* KTaO3/Ca0.5Pb0.5Hf0.5Ge0.5O3 interface, strained to Ca0.5Pb0.5Sn0.5Ti0.5O3 (001): an ML model of a dielectric-dependent hybrid + SOC (remark: this method failed a lab check) ΔE_v (KTaO3 relative to Ca0.5Pb0.5Hf0.5Ge0.5O3) -1.22 eV